Note: every value here is a machine-learned estimate of the named method's result; none was calculated or measured. Some random noise has been added.

Applied to Cr at an interstitial site at the plane of contact between HfRh (relaxed from COD 1522742) and Si(001) (remark: an idealized interface), ML-predicted r2SCAN gives the segregation energy per atom (most stable interface position minus a position inside the semiconductor) as -1.75 eV.
This section concerns Co(0001) deposited over 7.1 atoms of Cl per square nanometre on tetragonal zirconia-type HfO2(001) (remark: not checked against measurements), whose relaxed separation energy per unit area in ML-predicted r2SCAN is about 0.04 J/m2.
Here the binding energy (separated minus paired, all defects neutral) for interstitial Zn and one As atom in place of a host N atom side by side in GaN is given by ML-predicted HSE06 as about 0.9 eV.
Based on ML-predicted r2SCAN+rVV10, the relaxed work of separation (impurity left on the energetically preferred surface) for an overlayer of Na(110) on ZrO2(210) (polar orthorhombic hafnia structure) with 1.11 ML of H at the buried interface (remark: this method failed a lab check: a work of adhesion's change between two substrates) is estimated at about 1.23 J/m2.
When an interstitial W atom at the junction of amorphous Tb2O3 and Si(001) (remark: an idealized interface; a learned potential made the glass) is treated with ML-predicted r2SCAN, the best-site segregation energy (interface minus semiconductor interior) is -1.6 eV.
The value we adopt for the ML-predicted r2SCAN+rVV10 relaxed film-substrate work of separation of the Os(0001)/caesium chloride-type RuSi(110) junction incorporating a sheet density of 1.2e15 C atoms per cm² (remark: this method has passed no lab check, and failed one on pairs that react) is 3.45 J/m2.
We consider a defect pair in SiGe, ordered as zinc blende (the real alloy is random) with La substituting for Ge next to Na at an interstitial site, for which the ML-predicted HSE06 binding energy (energy released when two neutral defects form a neutral pair) is 2.0 eV.
The ML-predicted r2SCAN+rVV10 functional places the work of separation for the TiN(001)/fluorite-type CaF2(110) stack with an amount of O equivalent to 1/4 ML between the layers (remark: this method failed a lab check: a work of adhesion's change between two substrates) at 0.8 J/m².
We report the ML-predicted HSE06 neutral complex binding energy for substitutional Cd on the Ge site immediately neighbouring Sc occupying one Ge site in SiGe, ordered as zinc blende (the real alloy is random) as 0.49 eV.
Evaluating the sequential binding energy (energy with which the preformed neutral cluster holds one further neutral interstitial) for interstitial Zr attached to the vacancy-centred C2V cluster in Ge with ML-predicted HSE06 gives 5.56 eV.
Within ML-predicted HSE06, the complex binding energy (sum of the two neutral formation energies minus that of the neutral pair) for a complex of one Si atom in place of a host Zn atom and Au on the Ga sublattice at nearest-neighbour separation in crystalline InGaZnO4, with Ga and Zn ordered in rows comes to 3.0 eV.
At the ML-predicted r2SCAN level, the segregation energy (negative when the best interface site is more stable than a site inside the semiconductor) for Al at a site normally held by Si at the interface of Mo3Ge (A15) on Si(111) (remark: an idealized interface) is -1.0 eV.
With exchange and correlation described by ML-predicted r2SCAN+rVV10, the relaxed work of separation for a film of Bi(0001) on NiSi(210) (MnP structure) with C at 4.3 atoms per nm² at the interface (remark: this method has passed no lab check, and failed one on pairs that react) is 0.9 J/m².
